MgCdTe$_2$ (Pm); ML-r2SCAN+rVV10; hole mass: 0.72 m₀
SrMg2GeSe4 (Pmn21); ML-r2SCAN+rVV10; hole mass: 0.92 m₀
Zr(AsO$_4$)$_2$·4H$_2$O (Fddd); ML-r2SCAN+rVV10; hole mass: 7.7 m₀
C$_9$H$_9$Br$_2$NO (Pc); ML-r2SCAN+rVV10; hole mass: 6.9 m₀
RbSrInBr$_6$ (P$\bar{3}$1c); ML-r2SCAN+rVV10; hole mass: 11.5 m₀
K$_2$SnI$_4$ (Cmmm); ML-r2SCAN+rVV10; hole mass: 2.89 m₀
C18H20Au2N8 (P-1); ML-r2SCAN+rVV10; hole mass: 4.4 m₀
Mg$_4$B$_6$O$_{12}$S (I$\bar{4}$3m); ML-r²SCAN; hole mass: 7.6 m₀
La12Ge2Se15S5 (Immm); ML-r²SCAN; hole mass: 2.17 m₀
Na$_2$AgAsS$_4$ (I$\bar{4}$); ML-HSE06 with spin-orbit coupling where it matters, averaged at 300 K, over all directions; average effective mass of holes with the HSE06 hybrid functional: 1.32 m₀
Al$_2$AsN (P2/c); ML-r2SCAN+rVV10; hole mass: 0.53 m₀
K2PH (Cmcm); ML-r²SCAN; hole mass: 2.63 m₀